Estimated by a model fitted to DFT

Compound; Space group; Case; Theory; Result
wurtzite GaN; P63mc; 1NN complex of a single W atom replacing Ga with one Si atom in place of a host Ga atom; ML-estimated HSE06; binding energy when E_F lies at the valence band's top -1.43 eV
monoclinic HfO2; P21/c; vacancy of O next to interstitial Li; surrogate HSE06; binding energy (positive if they attract) (v_O(0) + Li_i(+1) → v_O–Li_i(+1)) 0.69 eV
diamond (C); -; Bi occupying one C site paired with B substituting for C at nearest-neighbour distance; estimated HSE06; binding energy for B_C(-1) + Bi_C(0) → B_C–Bi_C(-1) 0.24 eV
diamond cubic Si; Fd-3m; C occupying one Si site as a nearest neighbour of the Pd-on-Si substitution; surrogate HSE06; binding energy evaluated at the valence band's top 0.21 eV
4H-SiC; P63mc; Si-site vanadium complexed with the Ni interstitial; surrogate hybrid DFT (HSE06); pair binding energy for (vanadium_{Si}-Ni_{i})^× formed from vanadium_{Si}^× + Ni_{i}^× (isolated defects minus complex) 0.79 eV
rock-salt MgO; -; K on the Mg sublattice paired with substitutional La on the Mg site at nearest-neighbour distance; estimated HSE06; binding energy, neutral complex from neutral partners 6.2 eV
zinc-blende InP; F-43m; As at an In site next to the In vacancy; ML-estimated HSE06; binding energy (positive if they attract) (As_In(+2) + v_In(-1) → As_In–v_In(+1)) 1.01 eV
HfZrO4; Pc; N_O-V_Zr complex, an ordered alloy; surrogate HSE06; binding energy (positive if they attract) (between neutral defects) 4.79 eV
β-Si3N4; -; nearest-neighbor pair of Zr on the Si site and Cd replacing a Si atom; ML-HSE06; binding energy (positive if they attract) (between neutral defects) 0.36 eV
cubic Sc2O3; Ia-3; complex of substitutional Se on the O sublattice and a vacant Sc site; ML-predicted HSE06; energy lowering upon pairing, Se_O(0) + v_Sc(0) → Se_O–v_Sc(0) 4.34 eV
α-quartz GeO2; P3121; complex of the oxygen vacancy and an extra, interstitial chromium atom; ML-predicted HSE06; binding energy for all-neutral constituents 0.81 eV
hexagonal La2O3; -; B on the La sublattice and substitutional P on the La site on neighbouring sites; estimated HSE06; energy released by the reaction B_La(+3) + P_La(+2) → B_La–P_La(+5) 0.41 eV
zircon, ZrSiO4; -; Ta_Si-V_Zr complex; estimated HSE06; pair binding energy (Ta_Si(+1) + v_Zr(-4) → Ta_Si–v_Zr(-3)) 2.04 eV
β-Ga2O3; C2/m; Fe at a site normally held by Ga directly beside a single Na interstitial; surrogate HSE06; neutral-state association energy 1.06 eV
rhombohedral LaAlO3; -; Ge atom occupying a La site next to a Hf_La substitution; ML-predicted HSE06; defect-pair binding energy for Ge_La(-1) + Hf_La(+1) → Ge_La–Hf_La(0) 0.36 eV
2H-WS2; -; nearest-neighbor pair of a Mn_i interstitial and substitutional O on the S sublattice; ML-HSE06; charge-conserving binding energy for O_S(0) + Mn_i(+1) → O_S–Mn_i(+1) 0.09 eV
m-ZrO2; -; Cl_i defect immediately neighbouring a single Sc atom replacing Zr; surrogate HSE06; defect-pair binding energy for Sc_Zr(-1) + Cl_i(-1) → Sc_Zr–Cl_i(-2) 0.17 eV
θ-Al2O3; -; interstitial H atom immediately neighbouring B occupying one Al site; ML-predicted HSE06; binding energy of the complex formed via B_Al(0) + H_i(+1) → B_Al–H_i(+1) 0.64 eV
α-quartz SiO2; -; nearest-neighbor pair of a Cu_i interstitial and Sr at a Si site; ML-HSE06; binding energy when E_F lies at the valence band's top 0.01 eV
CuAu-I ordered InGaAs2; P-4m2; nearest-neighbour pair of Sc on the In sublattice and the Mg-on-In substitution, an ordered alloy; ML-HSE06; binding energy (positive if they attract) (Fermi level at mid-gap) -0.03 eV
bixbyite Y2O3; -; Mn_Y substitution paired with interstitial nickel; estimated HSE06; binding energy for Mn_Y(0) + Ni_i(+1) → Mn_Y–Ni_i(+1) 1 eV
2H-MoS2; P63/mmc; Ta at a site normally held by Mo with substitutional Ta on the Mo site as its nearest neighbour; surrogate HSE06; binding energy (Fermi level at mid-gap) -0.54 eV
rutile SnO2; P42/mnm; Ti on Sn's site next to a vacancy of O; ML-predicted HSE06; defect-pair binding energy for Ti_Sn(0) + v_O(+2) → Ti_Sn–v_O(+2) 0.5 eV
bulk hexagonal BN; -; one P atom in place of a host B atom in the first coordination shell of the Cr interstitial; ML-estimated HSE06; binding energy for all-neutral constituents 2.9 eV